Neural-network predictions:

formula	symmetry	case	method	remark	result
AlZn4Ga7As2Se6S7	Cc	-	ML-r²SCAN+rVV10, without spin-orbit coupling, over all directions	-	m_e* 0.198 m_0
SrAgScSe3	C2/m	-	ML-DFT (r2SCAN)	-	m_e* 0.52 m_0
AgAu3Sc4O8	R-3m	-	ML-DFT (r2SCAN)	without LO-TO splitting	highest Γ-point phonon frequency 676 cm^-1
AcInO3	Pnma	neutral oxygen vacancy, O-rich	ML-DFT (r2SCAN)	-	defect formation enthalpy ΔH_f 5.02 eV